Estimates for ideal, clean interfaces

We ran ML-predicted r2SCAN+rVV10 on Ir(001) on TeO2(101) (paratellurite structure) (remark: this method failed a lab check: a work of adhesion's change between two substrates) and found that its work of separation is 1.5 J/m².
When a Nb$_6$C$_5$(11$\bar{1}$)/Li(100) junction is calculated with ML-predicted r2SCAN+rVV10, the work of separation is 2.5 J/m².
We ran ML-predicted r2SCAN+rVV10 on a Pd(110)/Sr$_2$Ru$_3$O$_{10}$(10$\bar{1}$) junction and found that its work of separation is 2.2 J/m².
When an Ir$_2$P(111)/MoP(10$\bar{1}$0) junction is calculated with ML-predicted r2SCAN+rVV10, the work of separation is 3.3 J/m².
We ran ML-predicted r2SCAN+rVV10 on an YbIn(110)/Sr$_2$TiO$_4$(001) junction (remark: this method failed a lab check: work of separation) and found that its work of separation is 0.8 J/m².
We ran ML-predicted r2SCAN+rVV10 on rutile-structured SiO$_2$(110) with a Nb(110) overlayer (remark: this method failed a lab check: a work of adhesion's change between two substrates) and found that its work of separation is 1.8 J/m².
When a Ta$_2$N(0001)/Ti$_6$O(0001) junction is calculated with ML-predicted r2SCAN+rVV10, the work of separation is 7.2 J/m².
When an YGe(001)/TaB$_2$(0001) junction is calculated with ML-predicted r2SCAN+rVV10, the work of separation is 3.1 J/m².
We ran ML-predicted r2SCAN+rVV10 on an IrO$_2$(110)/GaO$_2$H(100) junction (remark: this method failed a lab check: work of separation) and found that its work of separation is 1.1 J/m².
When a SiTe$_2$(01$\bar{1}$1)/SrS(100) junction is calculated with ML-predicted r2SCAN+rVV10 (remark: this method failed a lab check: work of separation), the work of separation is 0.3 J/m².
When an Ag(111)/Ca$_2$Ge(100) junction is calculated with ML-predicted r2SCAN+rVV10 (remark: this method failed a lab check: work of separation), the work of separation is 1.1 J/m².
When Pm-3m Cu3Au(111) on R-3m Ba3Nb2O8(0001) is calculated with ML-predicted r2SCAN+rVV10 (remark: this method failed a lab check: work of separation), the work of separation is 0.4 J/m².
We ran ML-predicted r2SCAN+rVV10 on a PtSb(10$\bar{1}$1)/PtSn(10$\bar{1}$1) junction and found that its work of separation is 2.7 J/m².
We ran ML-predicted r2SCAN+rVV10 on a FeNi$_3$(110)/β-Co(110) junction and found that its work of separation is 6.4 J/m².
We ran ML-predicted r2SCAN+rVV10 on a Sr$_2$Nb$_5$O$_9$(001)/NbRu(110) junction and found that its work of separation is 2.6 J/m².
We ran ML-predicted r2SCAN+rVV10 on a RuAl(100)/BaHfN$_2$(001) junction (remark: this method failed a lab check: work of separation) and found that its work of separation is 2 J/m².